{"formula": "amorphous CaO on GaN", "xc": "ML-r²SCAN with hybrid band edges", "remark": "a learned potential made the glass; this method failed a lab check", "CBO (insulator relative to the semiconductor) [eV]": 1.04}
{"formula": "ordered Mg0.875Cd0.125Be2Se3", "sg": "Pm", "case": "(12-1) slab", "xc": "ML-DFT-r2SCAN", "E_surf [J m-2]": 0.46}
{"formula": "Na2Mn8Cu3As8Au3", "sg": "P-4m2", "xc": "ML-DFT-r2SCAN", "estimated electronic band gap [eV]": 0.00}
{"formula": "germanium-antimony-sulfur glass (13 at.% Ge, 19 at.% Sb and 68 at.% S)", "xc": "ML-r²SCAN+rVV10", "remark": "a learned potential made the glass", "volumetric mass density [g/cm3]": 3.27}
{"formula": "Cr/Si(001) metal-semiconductor junction, with Te segregated at the interface", "xc": "ML-DFT-r2SCAN", "interfacial energy γ [J m-2]": 1.24}
{"formula": "LiPdSe2", "sg": "R-3m", "xc": "ML-DFT-r2SCAN", "bulk modulus B0 [GPa]": 56}
{"formula": "cesium beryllium bromide (Cs2BeBr4)", "sg": "Pnma", "case": "(210) slab", "xc": "ML-DFT-r2SCAN", "IP [eV]": 6.54}
{"formula": "Ca2Pd3Sn5 intermetallic", "sg": "Cmc2_1", "case": "(010) slab", "xc": "ML-DFT-r2SCAN", "E_surf [J m-2]": 0.78}
{"formula": "Ag2MgGeSe4", "sg": "Pmn21", "case": "Ag migration by the interstitial mechanism, path: the easiest", "xc": "ML-r²SCAN+rVV10 on a learned potential's paths", "migration energy [eV]": 0.19}
{"formula": "Au(110) (Fm-3m) covered by V3S(110) (I-42m), coincidence cell 2", "xc": "ML-r²SCAN+rVV10", "remark": "this method failed a lab check", "work of separation [J m-2]": 2.71}
{"formula": "germanium-tellurium-selenium glass (37 at.% Ge, 32 at.% Te and 31 at.% Se)", "xc": "an ML model of a learned potential", "volumetric mass density [g/cm3]": 4.80}
{"formula": "CaSnOTe", "sg": "Pnma", "xc": "ML-r²SCAN+rVV10", "me* [m₀]": 0.39}